Surrogate-model predictions

{"formula": "cubic ZrRh3 (100)/tetragonal CoPt (100) interface", "xc": "ML-predicted r²SCAN+rVV10", "ideal work of separation (W_sep) [J/m²]": 4.68}
{"formula": "cubic BP (100)/trigonal SnSe2 (0001) interface", "xc": "ML-predicted r²SCAN+rVV10", "ideal work of separation (W_sep) [J/m²]": 1.49}